- VSe₅ (Cmcm, #63): ML-r2SCAN+rVV10 ΔHf -0.40 eV per atom